Estimates, from a fitted model

# ML-estimated melting point T_m [K]; ML-estimated thermal conductivity [W/(m K)]; ML-estimated formation enthalpy [eV/atom]; ML-estimated Debye θ [kelvin]
TiCl$_{5}$ | 294 1.2 -1.6 157
GeTa$_{2}$Te$_{6}$ | 1282 1.4 -0.34 165
Ca6Sb2RuN3 | 1609 1.9 -1.0 319
Dy$_{26}$Ru$_{8}$Pb$_{9}$ | 1437 3.0 -0.60 186
B$_{2}$MoO$_{6}$ | 898 6.6 -2.3 399
La$_{2}$Si$_{8}$Ni | 1494 15 -0.52 437
Zr$_{3}$Tl$_{5}$ | 1426 14 -0.23 214
Cs$_{2}$TiBCl$_{9}$ | 529 0.53 -1.8 145
LaIn$_{2}$ | 1544 9 -0.58 218
H10N4 | 277 3.3 -0.21 364
triclinic Se$_{2}$O$_{3}$F$_{2}$ (P-1, #2) | 446 1.5 -1.2 222
Tm$_{2}$Ru$_{2}$O$_{7}$ | 2033 3.6 -2.5 457
La0.96Y0.04S | 2400 30 -2.4 276
BaHgSiS$_{4}$ | 1247 0.68 -1.2 208
Na8CeO6 | 1287 3.6 -2.0 460
Ge3HIBr6 | 335 0.48 -0.50 116
CsInZnSe$_{3}$ | 1151 0.8 -1.0 163
Cs$_{9}$Tb$_{3}$Ag$_{2}$Br$_{20}$ | 925 0.31 -2.0 125
NaDy | 883 33 0.08 157
CePt$_{3}$ | 1938 5.1 -0.9 225
K3PrI6 | 848 0.54 -1.7 115
K$_{3}$AuBr$_{3}$F$_{15}$ | 462 0.71 -1.6 177
rubidium cerium iodide (Rb3CeI6) | 875 0.57 -1.7 108
Ga$_{2}$O$_{5}$Ti | 1767 4.9 -2.6 577